Approximate values from a learned model for materials that may not exist (not first-principles results):

At the ML-r2SCANh level, As4GeMg2Si [I-4] (remark: without LO-TO splitting) shows a highest optical phonon frequency at Γ of 377 cm-1.

At the ML-r²SCAN level, Bi7As9O24 [P1] shows a G-modulus of 20.5 GPa.

At the ML-RPBE level, the (11-23) facet of scandium nitride (Sc3N2) [R-3c] shows an energy of oxygen adsorption with the revised Perdew–Burke–Ernzerhof (RPBE) functional of -3.51 eV.

According to ML-r2SCAN+rVV10, tetragonal TeO2(101) with a cubic HgF2(100) overlayer (remark: this method failed a lab check) has a W_sep of 0.96 J/m^2.

According to ML-r2SCAN+rVV10, barium calcium vanadium sulfide (BaCaVS4) [P21/m] has a formation energy of -1.83 eV atom⁻¹.

At the ML-r2SCAN+D4 level, thorium carbide (Th2C) [R-3m] shows a bulk modulus K of 60 GPa.

According to an ML model of a dielectric-dependent hybrid + SOC, the β-In2O3/β-Al1.25In0.5Ga0.25O3 heterojunction (substrate: β-Al1.5Ga0.5O3(−201)) (remark: this method failed a lab check) has an electron barrier from the first layer into the second layer of 1.61 eV.

According to ML-HSE06, Cu6O15PbS3Se [P21/c] has an electronic contribution to the dielectric constant of 3.46.